We used a machine-learned model to estimate what the named method would give for every value below; these are not calculations or measurements. Some random noise has been added.

The short answer is that the ML-estimated r2SCAN interface segregation energy (lowest-energy interface site minus semiconductor bulk site) for the O_i defect where YGe meets Si(111) (remark: an idealized interface) is -2.3 eV.
Within the ML-estimated r2SCAN approximation, the segregation energy (energy change on moving the dopant from inside the semiconductor to its most stable interface site) for the S interstitial sitting between the GdSi (FeB type) film and the Si(110) surface (remark: an idealized interface) takes the value -4.41 eV.
When substitutional As at the Bi (arsenic type)/Ge(001) interface (remark: an idealized interface) is treated with ML-estimated r2SCAN, the dopant segregation energy (positive if the dopant prefers the semiconductor interior to every interface site) is about -1.1 eV.
The ML-estimated r2SCAN value of the segregation energy (negative when the best interface site is more stable than a site inside the semiconductor) for a single S atom replacing Si at the junction of ScSi and Si(111) (remark: an idealized interface) is -2.9 eV.
The ML-estimated r2SCAN prediction for the interface segregation energy (referenced to the dopant inside the semiconductor, negative if the best interface site attracts it) of one As atom in place of a host Si atom at the plane of contact between V3Ge and Si(110) (remark: an idealized interface) is -0.73 eV.
According to ML-estimated r2SCAN, the segregation energy (dopant energy at the best interface site minus that inside the semiconductor) for interstitial W located at the Si(111)/Mg (hcp) boundary (remark: an idealized interface) equals -1.23 eV.
Estimated segregation energy for an extra Zr atom between lattice sites at the plane of contact between Ca5Si3 and Ge(111) (remark: an idealized interface) (ML-estimated r2SCAN): -1.6 eV.
The ML-estimated r2SCAN value of the interfacial segregation energy for the O interstitial at the amorphous Hf0.9Si0.1O1.45N0.36/SiGe(001) interface (remark: an idealized interface; a learned potential made the glass) is about -0.2 eV.
In the case of Ga on the Si sublattice at the amorphous ScTaO4/Si(001) interface (remark: an idealized interface; a learned potential made the glass), the segregation energy (minimum dopant energy over interface sites minus its energy within the semiconductor) from ML-estimated r2SCAN is -0.12 eV.
The table lists the ML-estimated r2SCAN interfacial segregation energy (energy at the preferred interface site, taking the semiconductor interior as zero) for the TaNi2Ga/Si(110) heterointerface hosting substitutional N (remark: an idealized interface) as -2.3 eV.
The best-site segregation energy (interface minus semiconductor interior) obtained with ML-estimated r2SCAN for a substitutional Al atom at the interface between Pd2Ge (Fe2P type) and Si(111) (remark: an idealized interface) is -1.6 eV.
We report the ML-estimated r2SCAN interface segregation energy for Sc at an interstitial site at the interface that Si(110) forms with V3Pd (remark: an idealized interface) as -2.44 eV.
Property: dopant segregation energy; system: Sn occupying one Ge site located at the Ge(110)/FeGe boundary (remark: an idealized interface); ML-estimated r2SCAN value: about -0.2 eV.
